These calculated values have been blurred a little, so none is exact

SeZn, migration of the As interstitial, 1- charge state; approximate hybrid DFT (HSE06) (remark: In r2SCAN, at the highest saddle, a mostly filled level lies 0.18 eV above the host's conduction edge, so with that method's gap the defect may not hold this charge there); energy barrier for three-dimensional migration: 0.7 eV
AsGa, migration of the Na interstitial, 1+ charge state; approximate DFT (r2SCAN); energy barrier for three-dimensional migration: 0.81 eV
tetragonal O4SiZr (space group I4_1/amd), migration of the Sn interstitial, zircon-type, 4+ charge state; approximate DFT (r2SCAN) (remark: In r2SCAN a form with the displaced host atom further from the guest, or the host further rearranged, lies up to 0.6 eV below the lowest compact form); migration energy (Em) parallel to [0 0 1]: 0.23 eV
InP (space group F-43m), Co migration by the interstitial mechanism, zinc-blende, charge +1, unpaired electrons: 2; approximate DFT (r2SCAN) (remark: The search reached its limit of time before it had tried every likely hop, so a lower path is likelier than usual); energy barrier for three-dimensional migration: 0.1 eV
tetragonal ordered In0.5Ga0.5As (space group P-4m2), migration of the Li interstitial, ordered zinc-blende, 1+ charge state; approximate hybrid DFT (HSE06); migration barrier in the (0 0 1) plane: 0.29 eV
cubic Al5O12Y3 (space group Ia-3d), vacancy-mediated Cl diffusion on the O sublattice, garnet, 3+ charge state; approximate DFT (r2SCAN); energy barrier for three-dimensional migration: 2.07 eV
monoclinic O2Zr (space group P2_1/c), migration of the Co interstitial, monoclinic, 2+ charge state, unpaired electrons: 1; approximate DFT (r2SCAN) (remark: If the spin changes on the way, to 3 unpaired electrons, the barrier in r2SCAN could be as low as 2.90 eV; If the spin changes on the way, to 3 unpaired electrons, the barrier in HSE06 could be as low as 2.59 eV); migration energy (Em) parallel to [1 0 1]: 3.68 eV
cubic CSi (space group F-43m), vacancy-mediated Se diffusion on the Si sublattice, 3C, neutral charge state, unpaired electrons: 2; approximate DFT (r2SCAN) (remark: In r2SCAN the search met a form with two or more host atoms on other elements' sites, 1.6 eV under the path's top); energy barrier for three-dimensional migration: 5.99 eV
tetragonal HfO4Si (space group I4_1/amd), migration of the Fe interstitial, zircon-type, 3+ charge state, unpaired electrons: 5; approximate hybrid DFT (HSE06); migration energy (Em) parallel to [0 0 1]: 0.44 eV
rhombohedral Al2O3 (space group R-3c), migration of the P interstitial, corundum, 1- charge state; approximate DFT (r2SCAN); energy barrier for three-dimensional migration: 1.31 eV
GaN (space group P63mc), Zr migration by the interstitial mechanism, wurtzite, charge +2; approximate DFT (r2SCAN); migration barrier in the (0 0 1) plane: 2.09 eV
MoS2 (space group P63/mmc), Hf migration by the interstitial mechanism, bulk 2H, charge 0; approximate DFT (r2SCAN) (remark: In r2SCAN a form with the displaced host atom further from the guest, or the host further rearranged, lies up to 0.3 eV below the lowest compact form; If the spin changes on the way, to 2 unpaired electrons, the barrier in r2SCAN could be as low as 1.14 eV); migration barrier in the (0 0 1) plane: 0.72 eV
trigonal O2Si (space group P3_221), migration of the Al interstitial, α-quartz, 3+ charge state; approximate DFT (r2SCAN); migration energy (Em) parallel to [0 0 1]: 0.01 eV
tetragonal O2Sn (space group P4_2/mnm), migration of the As interstitial, rutile, 3+ charge state; approximate hybrid DFT (HSE06) (remark: r2SCAN's barrier changed by -0.36 eV from the smaller supercell to the larger, so it may not be converged in the cell's size); energy barrier for three-dimensional migration: 1.52 eV
rhombohedral FOY (space group R-3m), migration of the N interstitial, rhombohedral, 3- charge state; approximate DFT (r2SCAN) (remark: In r2SCAN a form with the displaced host atom further from the guest, or the host further rearranged, lies up to 0.5 eV below the lowest compact form; In r2SCAN the search met a form with two or more host atoms on other elements' sites, 1.3 eV under the path's top); migration barrier in the (0 0 1) plane: 1.86 eV
tetragonal GeO2 (space group P4_2/mnm), migration of the Mn interstitial, rutile, 3+ charge state, unpaired electrons: 4; approximate DFT (r2SCAN); migration energy (Em) parallel to [0 0 1]: 0.03 eV